Machine-learning estimates for known or invented materials (not calculations):

V2AlN2 (Immm)
functional: ML-r2SCAN meta-GGA
elastic stiffness constant C66: 154.7 GPa

NbMo4 (C2/m)
functional: ML-r2SCAN meta-GGA
elastic stiffness constant C66: 98.3 GPa